Estimates for ideal, clean interfaces

crystal & functional & remark & work of separation [J/m^2] \\
\hline
ZrTe2(0001) (P-3m1) on ZnSiO3(110) (C2/c) & surrogate r2SCAN+rVV10 & this method failed a lab check: work of separation & 0.3 \\
RuAl(100) (Pm-3m) on SnO2(110) (P4_2/mnm) & surrogate r2SCAN+rVV10 & this method failed a lab check: work of separation & 2.4 \\
P42/mnm CoGa3(001) on R-3m CuCrO2(1-102) & surrogate r2SCAN+rVV10 & this method failed a lab check: work of separation & 1.5 \\
Im-3m Na(110) on Pm-3m SrMg(110) & surrogate r2SCAN+rVV10 & - & 0.7 \\
YSi2(11-20) (P6/mmm) on TiB2(0001) (P6/mmm) & surrogate r2SCAN+rVV10 & - & 3.6 \\
ZrTe2(0001) (P-3m1) on Ni3Sn4(100) (C2/m) & surrogate r2SCAN+rVV10 & - & 1.2 \\
Al(100) (Fm-3m) on ZnSb(010) (Pbca) & surrogate r2SCAN+rVV10 & this method failed a lab check: work of separation & 1.2 \\
Al(111) on ScN(001) (rock salt structure) & surrogate r2SCAN+rVV10 & this method failed its lab check & 1.2 \\
TiB(101) (Pnma) on ScSe(100) (Fm-3m) & surrogate r2SCAN+rVV10 & - & 2.4 \\
CuAl(11-2) (C2/m) on ScNi2(111) (Fd-3m) & surrogate r2SCAN+rVV10 & - & 3.6 \\
CaSO4(100) (Cmcm) on La2O2S(0001) (P-3m1) & surrogate r2SCAN+rVV10 & - & 0.6 \\
TiAl(101) (P4/mmm) on Li2ZrF6(10-10) (P-31m) & surrogate r2SCAN+rVV10 & this method failed a lab check: work of separation & 0.4 \\
Hf(0001) (P6_3/mmc) on LiPd(10-10) (P-6m2) & surrogate r2SCAN+rVV10 & - & 4.2 \\
Fm-3m YSb(100) on Fd-3m Ti2C(100) & surrogate r2SCAN+rVV10 & - & 2.1 \\
TaSi2(10-10) (P6_422) on Er(0001) (P6_3/mmc) & surrogate r2SCAN+rVV10 & - & 3.6 \\
I4/mcm Mo5Si3(101) on P2/c InNbO4(010) & surrogate r2SCAN+rVV10 & this method failed a lab check: work of separation & 2.1 \\
MgO(100) (Fm-3m) on KO(010) (Cmce) & surrogate r2SCAN+rVV10 & - & 0.4 \\
Be(0001)/WB(110) & surrogate r2SCAN+rVV10 & this method has passed no lab check, and failed one on pairs that react & 3.2 \\
LaSn3(100) (Pm-3m) on Ag(111) (Fm-3m) & surrogate r2SCAN+rVV10 & - & 1.6 \\
Pb(110) (Fm-3m) on InP(100) (F-43m) & surrogate r2SCAN+rVV10 & this method failed a lab check: work of separation & 1 \\
ZnSe(100) (F-43m) on InP(110) (F-43m) & surrogate r2SCAN+rVV10 & - & 0.6 \\
NdPO4(010) (P2_1/c) on LiBr(110) (Fm-3m) & surrogate r2SCAN+rVV10 & - & 0.5 \\
LuMg(100) (Pm-3m) on CaTiO3(010) (Pnma) & surrogate r2SCAN+rVV10 & this method failed a lab check: work of separation & 3.8 \\
P6/mmm NbB2(10-11) on P63/mmc Ru(10-10) & surrogate r2SCAN+rVV10 & - & 4.9 \\